Estimated by a model fitted to DFT

Crystal, Case, Functional, Result
Si, C–Pd defect pair (C_i–Pd_Si), ML-estimated DFT-HSE06, E_b for Fermi energy at the valence band edge (positive = bound) 1.04 eV
AlN, Ni–Ga defect pair (Ni_i–Ga_Al), estimated DFT-HSE06, E_b for neutral pair from neutral constituents (positive = bound) 0.12 eV